Estimates, from a fitted model

Columns: ML-estimated melting point [K]; ML-estimated formation enthalpy [eV/at.]; ML-estimated thermal conductivity λ [W/(m K)]; ML-estimated Debye temperature Θ_D [K]; ML-estimated shear modulus [GPa]
Er₂Te₇Cl₂O₁₇ (P2/c, monoclinic) is 1099, -1.7, 1.1, 247, 24.1
GdNiSe₂ is 1515, -1.3, 1.5, 237, 32.6
Pt₃Cu₂ is 1545, -0.10, 74, 299, 76
Rb₇Cu₆F₁₉ is 1025, -2.4, 2.0, 297, 24.5
Mg3Fe2 (Pbcn) is 1053, 0.03, 12, 388, 36.1
LiErSe₂ is 1722, -1.9, 2.3, 248, 28.3
MgZn₃GeAs₄ is 1205, -0.33, 2.1, 302, 34.4
EuBi₄O₇ is 1292, -1.7, 1.5, 232, 30.3